Estimated by a model fitted to DFT

Q: What does ML-HSE06 give for the As-Ti pair (AsO–TiZr) in m-ZrO<sub>2</sub>?
A: The complex binding energy (positive if bound) for (As<sub>O</sub>-Ti<sub>Zr</sub>)<sup>•</sup> from As<sub>O</sub><sup>•</sup> + Ti<sub>Zr</sub><sup>×</sup> is 0.92 eV.